{"formula": "AuCa5S8", "sg": "P21", "xc": "ML-r2SCAN+rVV10", "net moment [μB/atom]": 0.001}